crystal, space group, system, method, remark, result
AgLaBaSe3 (011) surface, Cmcm, from the bulk band edges, ML-r2SCAN+rVV10, -, ionization energy 5.6 eV
Ba2NCl, R-3m, -, ML-r2SCAN+rVV10, -, electron effective mass 0.6 electron masses
BeZn4S5, I-4m2, Ba incorporated on the Be sublattice, ML-r2SCAN with HSE06 band edges, further charges may be stable, transition level above valence band (0/-1) 3.7 eV
CrLiBr4, Imma, -, ML-r2SCAN+U, without LO-TO splitting, highest zone-center phonon 328 cm⁻¹
a-Zr0.6Ga0.4O1.8/GaSb gate stack, -, -, ML-r2SCAN with hybrid band edges, a learned potential made the glass; this method failed a lab check, electron barrier 1.6 eV
Br solute in Ti at 700 K, -, -, ML-r²SCAN, -, free energy of segregation to grain boundaries -0.5 eV
Ga5Cu, Immm, -, ML-MS2, -, formation energy 0.0 eV per atom
"junction between YLuO3 and Ca0.5Pb0.5ZrO3, coherently strained to (001)-oriented SrSn0.25Ti0.75O3", -, -, an ML model of a dielectric-dependent hybrid + SOC, this method failed a lab check, electron barrier from the first layer into the second -1.5 eV
Sn3Zr5 (0001) surface, P63/mcm, -, ML-r²SCAN, -, adsorption energy of H by r2SCAN -1.5 eV
"junction between Sr0.5Pb0.5TiO3 and BaSn0.25Ti0.75O3, coherently strained to (001)-oriented NaNbO3", -, -, an ML model of a dielectric-dependent hybrid + SOC, this method failed a lab check, electron barrier from the first layer into the second -0.1 eV
Pm-3m YbHg(110) on Ia-3 Y2O3(110), -, -, ML-r2SCAN+rVV10 with HSE06 band edges, this method failed a lab check, electron barrier 1.1 eV
titanite-type AlCaSiO4F, -, -, ML-r²SCAN, -, electronic permittivity 2.8
Ga2LiCuMg2, Pm, -, ML-r²SCAN, -, predicted band gap 0.0 eV
LiPd(10-11) on a PtS2(0001) substrate, -, -, ML-r2SCAN+rVV10, this method failed a lab check, work of separation 1.4 J/m²
trirutile-type Ta2MgO6, -, "Ta/Mg site exchange, charge: 0", ML-r²SCAN, -, energy to exchange two nearby atoms 1.0 eV
Sc4Ag3Ca, R-3m, -, ML-r²SCAN, -, plasma frequency 2.9 eV
In2CaTe4, I422, -, ML-r2SCAN+rVV10, -, electron effective mass 0.25 electron masses
SrPdAs2O8, C2/c, -, ML-HSE06, -, predicted band gap 3.0 eV
Au4Ti3K12S18 (100) surface, P42/nmc, -, ML-r²SCAN, -, surface energy 0.3 J/m²
melt-quenched amorphous Hf22.9Si7.6Sr4.2O65.3, -, -, ML-r2SCAN+rVV10, a learned potential made the glass, Young's modulus 111 GPa
amorphous Si33Ge11S42Se14, -, -, ML-HSE06, a learned potential made the glass, predicted gap without tail states 2.8 eV
SrSi2Se5, P-421m, -, ML-HSE06, -, electronic permittivity 5.5
"junction between In0.0625Al0.125Ga0.8125As and Al0.25Ga0.75As0.5625Sb0.4375, coherently strained to (001)-oriented Ge", -, -, ML-HSE06 + SOC, this method failed a lab check, electron barrier from the first layer into the second 0.3 eV
"amorphous Al–Ca–B–O (31.8 at.% Al, 6.2 at.% Ca, 3.3 at.% B and 58.8 at.% O)", -, -, ML-r2SCAN+rVV10, a learned potential made the glass, formation energy -3.2 eV/atom